{"compound": "tetragonal MgK2H4", "space_group": "I4/mmm", "system": "Mg_K", "method": "ML-r2SCAN with HSE06 band edges", "remark": "further charges may be stable", "trap depth Ec − Et (0/1−) [eV]": 0.99}
{"compound": "LuNO4", "space_group": "I41/a", "system": "Si on N's site", "method": "ML-HSE06", "remark": "further charges may be stable", "trap depth Ec − Et (0/1−) [eV]": 4.07}